Hg$_{3}$CaSe$_{4}$ (P-43m), neodymium dopant on a mercury site | ML-hybrid DFT (HSE06) (remark: further charges may be stable; 4f levels left out) | transition level above valence band (+1/0): 0.87 eV
non-crystalline Al$_{32.1}$K$_{13.1}$O$_{54.8}$ | ML-DFT (r2SCAN) (remark: a learned potential made the glass) | static dielectric constant: 7.45
non-crystalline In$_{23.5}$Al$_{8}$Sn$_{4.8}$Zn$_{3.6}$O$_{60.2}$ | ML-r²SCAN+rVV10 (remark: a learned potential made the glass) | density: 6.14 g/cm³
ZrMo2 on N-terminated diamond(001) | ML-r²SCAN with HSE06 band edges (remark: this method failed a lab check) | electron barrier: 3.45 eV